Estimated by a model fitted to DFT

{"formula": "CoGe (100) with an YbSi2 (10-11) overlayer", "xc": "ML-predicted r2SCAN+rVV10", "W_sep [J/m²]": 2.5}
{"formula": "Al-terminated LiAlO2 (101) (γ-LiAlO2 type) covered by Ca (111)", "xc": "ML-predicted r2SCAN+rVV10", "remark": "this method failed a lab check: a work of adhesion's change between two substrates", "W_sep [J/m²]": 2.2}
{"formula": "Co2FeAl (111) with a TaS3 (10-2) overlayer", "xc": "ML-predicted r2SCAN+rVV10", "W_sep [J/m²]": 2.3}
{"formula": "ThN (111) with a NbTe2 (20-1) overlayer", "xc": "ML-predicted r2SCAN+rVV10", "W_sep [J/m²]": 2.4}
{"formula": "MgGeN2 (120) with a WP2 (010) overlayer", "xc": "ML-predicted r2SCAN+rVV10", "remark": "this method failed a lab check: work of separation", "W_sep [J/m²]": 2.4}
{"formula": "Mo2N (001) with a SrHg (110) overlayer", "xc": "ML-predicted r2SCAN+rVV10", "W_sep [J/m²]": 1.8}
{"formula": "ZnTiO3 (0001) with a Ta2Ni (110) overlayer", "xc": "ML-predicted r2SCAN+rVV10", "remark": "this method failed a lab check: work of separation", "W_sep [J/m²]": 3.6}
{"formula": "Cu2GeTe3 (121) with a Nb (110) overlayer", "xc": "ML-predicted r2SCAN+rVV10", "W_sep [J/m²]": 2.7}
{"formula": "Zr5Si3 (0001) with a Nb2AlC (0001) overlayer", "xc": "ML-predicted r2SCAN+rVV10", "W_sep [J/m²]": 4.6}
{"formula": "Nb-terminated NbB2 (0001) (aluminium diboride type) covered by Ce (111)", "xc": "ML-predicted r2SCAN+rVV10", "remark": "this method has passed no lab check, and failed one on pairs that react", "W_sep [J/m²]": 3.5}
{"formula": "P42/mnm TiO2(110) on Pnma BaH2(001)", "xc": "ML-predicted r2SCAN+rVV10", "W_sep [J/m²]": 1}
{"formula": "ScGe (001) with a ScSb (100) overlayer", "xc": "ML-predicted r2SCAN+rVV10", "W_sep [J/m²]": 1.2}